Estimated by a model fitted to DFT

{"compound": "diamond cubic Si", "space_group": "Fd-3m", "system": "Sn on Si's site next to interstitial Fe", "method": "estimated HSE06 hybrid DFT", "association energy for neutral pair from neutral constituents (> 0 is attractive) [eV]": -0.01}
{"compound": "beta-trisilicon tetranitride", "space_group": "P6₃/m, No. 176", "system": "Hf-Lu pair (Hf_Si–Lu_Si)", "method": "ML-HSE06 hybrid DFT", "association energy for neutral pair from neutral constituents (> 0 is attractive) [eV]": 0.22}
{"compound": "alpha-quartz silicon dioxide", "system": "Be-Mg pair (Be_Si–Mg_Si)", "method": "ML-HSE06 hybrid DFT", "association energy for neutral pair from neutral constituents (> 0 is attractive) [eV]": 3}
{"compound": "wurtzite AlN", "space_group": "P63mc", "system": "La on Al's site next to Si on Al's site", "method": "surrogate HSE06 hybrid DFT", "association energy for La_Al× + Si_Al• + e⁻ → (La_Al–Si_Al)× (> 0 is attractive) [eV]": 0.49}
{"compound": "monoclinic hafnium dioxide", "system": "F-Cu pair (F_O–Cuᵢ)", "method": "ML-predicted HSE06 hybrid DFT", "association energy for F_O′ + Cuᵢ′ → (F_O–Cuᵢ)′′ (> 0 is attractive) [eV]": 1.06}
{"compound": "beta-gallia", "system": "N-Co pair (N_O–Coᵢ)", "method": "ML-estimated HSE06 hybrid DFT", "association energy for neutral pair from neutral constituents (> 0 is attractive) [eV]": 2.38}
{"compound": "4H-SiC", "space_group": "P63mc", "system": "Pd on Si's site next to Zn on C's site", "method": "estimated HSE06 hybrid DFT", "association energy for Pd_Si′ + Zn_C′ → (Pd_Si–Zn_C)′′ (> 0 is attractive) [eV]": 0.88}
{"compound": "theta-aluminium oxide", "system": "Zr-Cr pair (Zr_Al–Crᵢ)", "method": "ML-HSE06 hybrid DFT", "association energy for Zr_Al• + Crᵢ× → (Zr_Al–Crᵢ)• (> 0 is attractive) [eV]": 0.81}